Estimates, from a fitted model

Columns: ML-estimated formation enthalpy per atom [eV/atom]; ML-estimated rigidity [gigapascals]
rubidium aluminum iodide RbAlI4, -1.17 4.5
Ga-Pt compound Ga3Pt, -0.47 44
magnesium zinc titanium oxide Mg0.9Zn0.1TiO3, -3.20 90
As0.03Fe0.97S1.33, -0.55 24
Ga-Li compound Ga3Li, -0.21 30
calcium cerium iron oxide Ca3Ce3Fe2O11, -3.19 61
Gd-Co compound GdCo, -0.17 31
TlHgCr4S8, -0.78 33